A fitted model's guesses

When Sn₂CuO₅ (P2₁/c, No. 14) is calculated with ML-r²SCAN and r²SCAN+rVV10, the optical dielectric constant is 4.81.
When bilayer TiOCl is calculated with ML-r²SCAN+rVV10 (remark: this method failed a lab check), the work of separation is 0.223 J m⁻².